Estimated by a model fitted to DFT

At the ML-predicted HSE06 hybrid DFT level, a K interstitial complexed with substitutional Sc on the Si site in 4H-carborundum (remark: shallow levels aren't counted) shows a transition level above valence band (+1/0) of 0.15 eV.
At the ML-estimated HSE06 hybrid DFT level, substitutional W on the Ti site complexed with substitutional Ca on the Ti site in anatase titanium(IV) oxide (remark: shallow levels aren't counted) shows a transition level above valence band (+3/+2) of 0.55 eV.
At the ML-estimated HSE06 hybrid DFT level, a H interstitial complexed with a Be interstitial in m-hafnium(IV) oxide shows a binding energy (positive if they attract) (Fermi level at the conduction band's bottom) of 0.03 eV.
At the ML-estimated HSE06 hybrid DFT level, Ge on Y's site next to interstitial Ni in cubic Y2O3 in Ia-3 (remark: shallow levels aren't counted) shows a transition level above valence band (+1/-1) of 3.65 eV.
At the ML-estimated r2SCAN meta-GGA level, diffusion of interstitial vanadium in wurtzite aluminium nitride in P6$_3$mc, hexagonal (charge state +3) shows a migration barrier of 2.06 eV.
At the ML-predicted HSE06 hybrid DFT level, interstitial Fe next to interstitial N in 2H-WSe2 in P63/mmc shows a binding energy (positive if they attract) (between neutral defects) of 1.43 eV.
At the surrogate HSE06 hybrid DFT level, a Cu interstitial complexed with substitutional As on the Si site in low quartz (silicon(IV) oxide) (remark: shallow levels aren't counted) shows a transition level above valence band (+3/+2) of 0.39 eV.
At the estimated HSE06 hybrid DFT level, a Cl interstitial complexed with substitutional Si in cubic diamond (carbon) shows a binding energy (positive if they attract) (between neutral defects) of 0.23 eV.
At the ML-estimated HSE06 hybrid DFT level, Ga on N's site next to La on B's site in BN in F-43m (remark: shallow levels aren't counted) shows a transition level above valence band (+3/+2) of 0.12 eV.
According to surrogate HSE06 hybrid DFT, Fe on Ga's site next to Na on Ga's site in wurtzite GaN in P63mc has a binding energy (positive if they attract) (Fe_Ga(0) + Na_Ga(-1) → Fe_Ga–Na_Ga(-1)) of 0.37 eV.
At the ML-predicted HSE06 hybrid DFT level, a Ni interstitial complexed with a Co interstitial in elemental silicon-I shows a binding energy (positive if they attract) (between neutral defects) of 0.18 eV.
At the ML-estimated HSE06 hybrid DFT level, substitutional Si on the O site complexed with substitutional Ge on the Zr site in ordered Hf$_{0.5}$Zr$_{0.5}$O$_2$ in Pc, monoclinic (an ordered alloy) shows a binding energy (positive if they attract) (between neutral defects) of 2 eV.
According to ML-HSE06 hybrid DFT, a Be interstitial complexed with substitutional Ga on the O site in monoclinic zirconium(IV) oxide has a binding energy (positive if they attract) (Ga_O(+5) + Be_i(+2) → Ga_O–Be_i(+7)) of -1.16 eV.
At the surrogate HSE06 hybrid DFT level, Be on In's site next to Si on In's site in bixbyite In2O3 in Ia-3 (remark: shallow levels aren't counted) shows a transition level above valence band (+1/0) of 1.22 eV.
According to estimated r2SCAN meta-GGA, diffusion of interstitial P in zinc blende aluminium arsenide in F$\bar{4}$3m, cubic (charge state -1) has a migration barrier of 0.89 eV.
According to ML-estimated HSE06 hybrid DFT, Si migration by the interstitial mechanism in LiTaO3 in R3c (rhombohedral, charge -2) has a migration barrier of 1.08 eV.